# Machine-learning estimates for known or invented materials (not simulated directly)

Calculations on Ba2ZrSe4 in I4/mmm with ML-r2SCAN+rVV10 yield a predicted band-gap energy of 0.50 eV.

With ML-r²SCAN, we obtain for Sr$_{2}$La$_{4}$V$_{4}$CoIr$_{6}$ in P3m1 a predicted band-gap energy of 0.00 eV.